| Formula | Space group | Case | Theory | Ionization potential [eV] |
|---|---|---|---|---|
| Sr2YAlS5 | Cmc21 | (021) surface | ML-DFT-r2SCAN | 5.3 |
| (100) SrPb₄SeS₄ surface | I4/m | - | ML-r2SCAN+rVV10 | 4.6 |
| (101) Sr₂Mg₄SiSn₂ surface | Immm | - | ML-DFT-r2SCAN | 2.8 |
| (001) KW₂O₆F surface | C2 | - | ML-r2SCAN+rVV10 | 7.6 |
| (112) BeLa₂GeO₆ surface | P2₁/c | - | ML-DFT-r2SCAN | 6.3 |
| (100) Li₁₁TiBi₅ surface | Cm | - | ML-DFT-r2SCAN | 3.3 |
| (010) Sn₄KSiBiAs₂ surface | P2₁/m | - | ML-DFT-r2SCAN | 4.0 |
| (100) Zn₂BaTe₂Se surface | Cmc2₁ | - | ML-r2SCAN+rVV10 | 5.2 |
| (100) Ca₂Ta₂O₇ surface | P4₁2₁2 | - | ML-DFT-r2SCAN | 5.9 |
| (001) MgSiO₃ surface | P2₁/c | - | ML-DFT-r2SCAN | 7.1 |
| Li2PdPtS4 | Cmmm | (010) surface | ML-DFT-r2SCAN | 5.0 |
| (121) Cd₂GeO₄ surface | Pnma | - | ML-DFT-r2SCAN | 6.8 |
| (100) PtGe₂O₆ surface | I4̄3d | - | ML-DFT-r2SCAN | 7.4 |
| (0001) Y₂ZnNiO₆ surface | R3̄ | - | ML-r2SCAN+U | 6.1 |
| ScTa3N6 | P6322 | (11-21) surface | ML-DFT-r2SCAN | 5.6 |
| BiCdSbO6 | P312 | (0001) surface | ML-DFT-r2SCAN | 7.7 |
| (001) CsK₂NaGe₂Al₂ surface | Pnma | - | ML-DFT-r2SCAN | 1.9 |
| (100) YBr₂F surface | P2₁/m | - | ML-r2SCAN+rVV10 | 7.6 |
| (101) LiCaN surface | Pnma | - | ML-DFT-r2SCAN | 2.5 |
| Ca8Sb2S5 | C2/m | (31-4) surface | ML-DFT-r2SCAN | 3.5 |
| AgMg5Se6 | C2/m | (001) surface | ML-DFT-r2SCAN | 5.5 |
| (111) Sr₃MoO₆ surface | P2₁/c | - | ML-DFT-r2SCAN | 5.1 |
| (100) C₁₄H₁₅Br₂NO surface | P1̄ | - | ML-r2SCAN+rVV10 | 5.4 |
| (011) MgSc₂Se₄ surface | Cmcm | - | ML-DFT-r2SCAN | 6.1 |